Compound, Symmetry, Theory, Phonon contribution to the Helmholtz free energy (T = 200 K) [meV/atom]
SnY4Si2O9F6, P4nc, ML-r²SCAN, 59.4
BaCe3Si6Ir2Rh4, C2221, ML-r²SCAN, 13.7
FeGeSc2O6, P-1, ML-r²SCAN+U, 62.0
SiVO4, Cmmm, ML-r²SCAN+U, 86.9
Sr2Ba3Sb3F, Pm, ML-r²SCAN+rVV10, -21.8
NiTiP, Pnma, ML-r²SCAN, 35.8
Ca5B4O10F2, C2/c, ML-r²SCAN, 80.1
Co4As3P, Pmm2, ML-r²SCAN+rVV10, 25.0